Machine-learning estimates, not calculations

Formula, Space group, Case, Theory, Remark, Result
calcium fluoride, Fm-3m, Se–F complex (Se(F)–Fᵢ), surrogate HSE06, -, binding energy (positive if they attract) (Se_F(+3) + F_i(0) → Se_F–F_i(+3)) 2.31 eV
zincblende boron nitride, F-43m, "migration of the Bi interstitial, +3 charge state", surrogate HSE06, -, migration barrier 3.57 eV
gallium nitride, -, In–Cr complex (In(Ga)–Crᵢ), surrogate HSE06, shallow levels aren't counted, transition level above valence band (+2/+1) 1.66 eV
alpha-quartz silica, -, F–Fe complex (F(O)–Feᵢ), surrogate HSE06, -, binding energy (positive if they attract) (Fermi level at the valence band's top) -1.93 eV
m-hafnium oxide, -, Cd–Si complex (Cd(Hf)–Si(Hf)), ML-estimated HSE06, -, binding energy (positive if they attract) (Cd_Hf(-2) + Si_Hf(0) → Cd_Hf–Si_Hf(-2)) 0.64 eV
4H-silicon carbide, -, Y–Be complex (Y(Si)–Beᵢ), surrogate HSE06, -, binding energy (positive if they attract) (between neutral defects) 2.28 eV
ordered zincblende In₀.₅Ga₀.₅As, P-4m2, "migration of the Ru interstitial, neutral", ML-predicted r2SCAN, -, migration barrier 0.6 eV
zircon-type ZrSiO₄, -, Ge–Re complex (Ge(Si)–Re(Si)), surrogate HSE06, shallow levels aren't counted, transition level above valence band (+3/+2) 2.31 eV